About these data: all values are estimated by a machine-learned model of the named method and are neither calculated nor measured. Some random noise has been added.

Using ML-estimated DFT-r2SCAN, we find that the interface segregation energy (referenced to the dopant inside the semiconductor, negative if the best interface site attracts it) for an extra zinc atom between lattice sites sitting between the ScPt3 film and the Si(111) surface (remark: an idealized interface) is -2.7 eV.
The value we adopt for the ML-estimated DFT-r2SCAN interfacial dopant segregation energy of substitutional indium at the interface of Bi on Ge(100) (remark: an idealized interface) is about -0.7 eV.
Q: What is the ML-estimated DFT-r2SCAN segregation energy (negative when the best interface site is more stable than a site inside the semiconductor) for one nitrogen atom in an interstitial position located at the Ge(100)/Ca5Ge3 (relaxed from COD 1525750) boundary (remark: an idealized interface)? A: -4.0 eV.
What does ML-estimated DFT-r2SCAN give for the minimum segregation energy (interface minus semiconductor interior, at the most favourable site) of an extra aluminum atom between lattice sites at the Nb/Si(100) interface (remark: an idealized interface)? -2.9 eV.
